# ML estimates for real and hypothetical materials

formula	space group	system	method	result
monoclinic Lu2Ti2O7	C2/m	(20-1) facet, from the bulk band edges	ML-DFT-HSE06	EA 2.30 eV
tetragonal Y4PdAu3	P4/mmm	-	ML-DFT-r2SCAN	ratio of bulk to shear moduli (K/G) 2.84
monoclinic ScTi5P6	P21/c	-	ML-DFT-r2SCAN	ratio of absorption cross-section to particle volume for a small sphere suspended in water at wavelengths of 700 to 1350 nm 8.21 μm²/μm³
MgPbBr4	P4/mmm	-	ML-r²SCAN shifted to the HSE06 gap + SOC	optical birefringence (λ → ∞) 0.063